Estimated by a model fitted to DFT

| compound | case | method | remark | result |
|---|---|---|---|---|
| polar orthorhombic HfO2 | Ni substituting for Hf next to a vacancy on the O sublattice | ML-predicted HSE06 | - | fixed-charge binding energy (q = +2) 1.1 eV |
| 4H-SiC | Al at a C site paired with Cl on the C site | ML-estimated HSE06 | shallow levels aren't counted | position of the +2/+1 level above the VBM 2.22 eV |